{"compound": "Fm-3m NdTe(100) on a P63/mmc PdTe(10-10) substrate", "method": "ML-r2SCAN+rVV10", "remark": "this method failed a lab check", "work of separation [J/m²]": 1.36}
{"compound": "Im-3 IrP3(110) on Pnma SrCaSn(001)", "method": "ML-r2SCAN+rVV10", "remark": "this method failed a lab check", "work of separation [J/m²]": 2.00}
{"compound": "R-3c CaCO3(10-14) on a Pm-3m Ba3SiO(100) substrate", "method": "ML-r2SCAN+rVV10", "remark": "this method failed a lab check", "work of separation [J/m²]": 0.82}
{"compound": "P-4m2 InGaP2(100) [zincblende (110)] on a Pm-3m NiAl(110) substrate", "method": "ML-r2SCAN+rVV10", "remark": "this method failed a lab check", "work of separation [J/m²]": 1.93}
{"compound": "Fm-3m PbSe(100) on a Fd-3m Gd2Ti2O7(100) substrate", "method": "ML-r2SCAN+rVV10", "remark": "this method failed a lab check", "work of separation [J/m²]": 0.57}
{"compound": "Fm-3m ErAs(100) on a Pm-3m BaSnO3(110) substrate", "method": "ML-r2SCAN+rVV10", "remark": "this method failed a lab check", "work of separation [J/m²]": 1.41}
{"compound": "Pm-3m Pd3Sn(100) on a Cmcm HfSi2(010) substrate", "method": "ML-r2SCAN+rVV10", "remark": "this method failed a lab check", "work of separation [J/m²]": 4.56}
{"compound": "F-43m HoNiSb(110) on a R-3m Bi2Se3(0001) substrate", "method": "ML-r2SCAN+rVV10", "remark": "this method failed a lab check", "work of separation [J/m²]": 1.19}
{"compound": "P21/c ZrO2(11-1) on a P4/nmm NdOCl(001) substrate", "method": "ML-r2SCAN+rVV10", "remark": "this method failed a lab check", "work of separation [J/m²]": 0.72}
{"compound": "I4/mcm Ta2Si(101) on a Pnnm OsSb2(101) substrate", "method": "ML-r2SCAN+rVV10", "remark": "this method failed a lab check", "work of separation [J/m²]": 3.39}
{"compound": "P42/mnm IrO2(100) on an I41/amd YSi2(101) substrate", "method": "ML-r2SCAN+rVV10", "remark": "this method failed a lab check", "work of separation [J/m²]": 4.52}
{"compound": "Ia-3 Gd2O3(110) on a P63/mmc NbSe2(0001) substrate", "method": "ML-r2SCAN+rVV10", "remark": "this method failed a lab check", "work of separation [J/m²]": 0.54}
{"compound": "P63/mmc WSe2(0001) on a Fm-3m Cu(111) substrate", "method": "ML-r2SCAN+rVV10", "remark": "this method failed a lab check", "work of separation [J/m²]": 0.93}
{"compound": "Pm-3m BaMoO3(100) on a P63/mmc BN(0001) substrate, coincidence cell 2", "method": "ML-r2SCAN+rVV10", "remark": "this method failed a lab check", "work of separation [J/m²]": 0.55}
{"compound": "Pm-3m Ti3AlN(100) on an I4/mmm Sr2TiO4(001) substrate", "method": "ML-r2SCAN+rVV10", "remark": "this method failed a lab check", "work of separation [J/m²]": 1.89}
{"compound": "P63/mmc VP(10-10) on a Pnma Bi2S3(100) substrate", "method": "ML-r2SCAN+rVV10", "remark": "this method failed a lab check", "work of separation [J/m²]": 0.60}